Estimated by a model fitted to DFT

* α-alumina [R3̄c, No. 167], substitutional fluorine on the oxygen site paired with a chlorine interstitial: estimated hybrid DFT (HSE06) pairing energy (neutral pair from neutral constituents, > 0 is attractive) 4.75 eV
* diamond cubic silicon [Fd3̄m, No. 227], carbon interstitial paired with a sodium interstitial: ML-hybrid DFT (HSE06) pairing energy (Cᵢ⁻ + Naᵢ⁺ + e⁻ → (Cᵢ-Naᵢ)⁻, > 0 is attractive) 1.12 eV
* rock-salt magnesium oxide, substitutional silver on the magnesium site paired with substitutional gallium on the magnesium site: estimated hybrid DFT (HSE06) pairing energy (E_F at midgap, > 0 is attractive) 0.5 eV
* InGaZnO4 [P2/m], Cd on Ga's site next to Ta on Zn's site, an ordered alloy: ML-estimated hybrid DFT (HSE06) pairing energy (Cd_Ga⁻ + Ta_Zn³⁺ → (Cd_Ga-Ta_Zn)²⁺, > 0 is attractive) 1.11 eV
* wurtzite gallium nitride [P6₃mc, No. 186], fluorine interstitial paired with a sodium interstitial: surrogate hybrid DFT (HSE06) pairing energy (Fᵢ⁰ + Naᵢ⁺ → (Fᵢ-Naᵢ)⁺, > 0 is attractive) 0.47 eV
* monoclinic zirconia, substitutional strontium on the zirconium site paired with a chromium interstitial: surrogate hybrid DFT (HSE06) pairing energy (neutral pair from neutral constituents, > 0 is attractive) 5.34 eV
* monoclinic hafnium oxide [P2₁/c, No. 14], substitutional niobium on the hafnium site paired with a copper interstitial: ML-hybrid DFT (HSE06) pairing energy (neutral pair from neutral constituents, > 0 is attractive) 1.23 eV
* wurtzite ZnO [P63mc], La on Zn's site next to Y on Zn's site: ML-estimated hybrid DFT (HSE06) pairing energy (neutral pair from neutral constituents, > 0 is attractive) -0.39 eV